Calculated results with some random noise added

approximate HSE06 gives the 1NN complex of a single Ti atom replacing Al with the Mg-on-Al substitution in α-Al2O3 [R-3c] a charge-conserving binding energy for Mg_Al(-1) + Ti_Al(0) → Mg_Al–Ti_Al(-1) of 0.34 eV. approximate HSE06 predicts that a complex of a vacant Si site and interstitial O at nearest-neighbour separation in 4H-SiC [P63mc] (remark: v_Si–O_i can rearrange into a lower defect; v_Si can rearrange into a lower defect) has an energy lowering upon pairing, v_Si(-1) + O_i(0) → v_Si–O_i(-1) of 2.66 eV.